# Neural-network predictions for materials that may not exist (not simulated directly)

We ran ML-r2SCAN with HSE06's shift on amorphous Zr71La29 oxide (remark: a learned potential made the glass; this method failed a lab check) and found that its estimated Tauc-plot optical bandgap is 5.18 eV. We ran ML-r2SCAN with HSE06's shift on melt-quenched amorphous HfTaBaOx (Hf:Ta:Ba = 57:34:9) (remark: a learned potential made the glass; this method failed a lab check) and found that its estimated Tauc-plot optical bandgap is 5.00 eV. When melt-quenched amorphous silicon hafnium oxide (Si0.86Hf0.14O2) is calculated with ML-r2SCAN with HSE06's shift (remark: a learned potential made the glass; this method failed a lab check), the estimated Tauc-plot optical bandgap is 6.57 eV. When melt-quenched amorphous In–Sb–Te–Se (33 at.% In, 21 at.% Sb, 27 at.% Te and 19 at.% Se) is calculated with ML-r2SCAN with HSE06's shift (remark: a learned potential made the glass; this method failed a lab check), the estimated Tauc-plot optical bandgap is 0.53 eV. When melt-quenched amorphous WNbZnBiOx (W:Nb:Zn:Bi = 35:29:21:15) is calculated with ML-r2SCAN with HSE06's shift (remark: a learned potential made the glass; this method failed a lab check), the estimated Tauc-plot optical bandgap is 4.03 eV. We ran ML-r2SCAN with HSE06's shift on amorphous Zr61Al28Hf11 oxide (remark: a learned potential made the glass; this method failed a lab check) and found that its estimated Tauc-plot optical bandgap is 5.25 eV. We ran ML-r2SCAN with HSE06's shift on melt-quenched amorphous tantalum aluminum oxide (Al/(Ta+Al) = 0.14) (remark: a learned potential made the glass; this method failed a lab check) and found that its estimated Tauc-plot optical bandgap is 4.72 eV. When amorphous La75Y25 oxide is calculated with ML-r2SCAN with HSE06's shift (remark: a learned potential made the glass; this method failed a lab check), the estimated Tauc-plot optical bandgap is 4.94 eV. When melt-quenched amorphous Ge–As–Te (13 at.% Ge, 61 at.% As and 26 at.% Te) is calculated with ML-r2SCAN with HSE06's shift (remark: a learned potential made the glass; this method failed a lab check), the estimated Tauc-plot optical bandgap is 0.68 eV. When a-Co–Ge (93 at.% Co and 7 at.% Ge) is calculated with ML-r2SCAN with HSE06's shift (remark: a learned potential made the glass; this method failed a lab check), the estimated Tauc-plot optical bandgap is 2.99 eV. When amorphous Zr48Al31Ti21 oxide is calculated with ML-r2SCAN with HSE06's shift (remark: a learned potential made the glass; this method failed a lab check), the estimated Tauc-plot optical bandgap is 4.40 eV. When amorphous Zr56Zn22Fe22 oxide is calculated with ML-r2SCAN with HSE06's shift (remark: a learned potential made the glass; this method failed a lab check), the estimated Tauc-plot optical bandgap is 4.37 eV. We ran ML-r2SCAN with HSE06's shift on melt-quenched amorphous Ta-Ca-Hf-O-N (cation ratio Ta:Ca:Hf = 65:27:8, N/(N+O) = 0.55) (remark: a learned potential made the glass; this method failed a lab check) and found that its estimated Tauc-plot optical bandgap is 3.23 eV. When amorphous Zr18Se61Te21 is calculated with ML-r2SCAN with HSE06's shift (remark: a learned potential made the glass; this method failed a lab check), the estimated Tauc-plot optical bandgap is 1.14 eV. When melt-quenched amorphous zirconium tantalum oxide (Ta/(Zr+Ta) = 0.13) is calculated with ML-r2SCAN with HSE06's shift (remark: a learned potential made the glass; this method failed a lab check), the estimated Tauc-plot optical bandgap is 4.93 eV. We ran ML-r2SCAN with HSE06's shift on amorphous Na35Al29Si21Mg15 oxide (remark: a learned potential made the glass; this method failed a lab check) and found that its estimated Tauc-plot optical bandgap is 5.13 eV. When melt-quenched amorphous MgPSiBaOx (Mg:P:Si:Ba = 68:23:6:3) is calculated with ML-r2SCAN with HSE06's shift (remark: a learned potential made the glass; this method failed a lab check), the estimated Tauc-plot optical bandgap is 5.73 eV. We ran ML-r2SCAN with HSE06's shift on amorphous Ni61Zr39 oxide (remark: a learned potential made the glass; this method failed a lab check) and found that its estimated Tauc-plot optical bandgap is 4.50 eV. When melt-quenched amorphous tellurium zirconium oxide (Zr/(Te+Zr) = 0.44) is calculated with ML-r2SCAN with HSE06's shift (remark: a learned potential made the glass; this method failed a lab check), the estimated Tauc-plot optical bandgap is 3.83 eV. We ran ML-r2SCAN with HSE06's shift on melt-quenched amorphous ZrNbHfOx (Zr:Nb:Hf = 53:38:9) (remark: a learned potential made the glass; this method failed a lab check) and found that its estimated Tauc-plot optical bandgap is 4.36 eV. When melt-quenched amorphous hafnium niobium bismuth oxide (Nb/(Hf+Nb+Bi) = 0.12, Bi/(Hf+Nb+Bi) = 0.06) is calculated with ML-r2SCAN with HSE06's shift (remark: a learned potential made the glass; this method failed a lab check), the estimated Tauc-plot optical bandgap is 4.35 eV. When melt-quenched amorphous CoTe (atomic ratio Co:Te = 10:90) is calculated with ML-r2SCAN with HSE06's shift (remark: a learned potential made the glass; this method failed a lab check), the estimated Tauc-plot optical bandgap is 0.60 eV. When melt-quenched amorphous titanium silicon zirconium oxide (Si/(Ti+Si+Zr) = 0.31, Zr/(Ti+Si+Zr) = 0.29) is calculated with ML-r2SCAN with HSE06's shift (remark: a learned potential made the glass; this method failed a lab check), the estimated Tauc-plot optical bandgap is 4.39 eV. We ran ML-r2SCAN with HSE06's shift on melt-quenched amorphous ZrLaOx (Zr:La = 61:39) (remark: a learned potential made the glass; this method failed a lab check) and found that its estimated Tauc-plot optical bandgap is 5.20 eV.